Machine-learning estimates, not calculations

Task: estimate the ML-estimated r2SCAN+rVV10 result for Fm-3m Pb(100) on an I4mm BaSrTi2O6(110) [perovskite (100)] substrate (remark: this method failed a lab check: work of separation).
Answer: W_sep 0.6 J m⁻²

Task: estimate the ML-estimated r2SCAN+rVV10 result for Fm-3m TiC(100) on Im-3m Nb(110).
Answer: W_sep 3.9 J m⁻²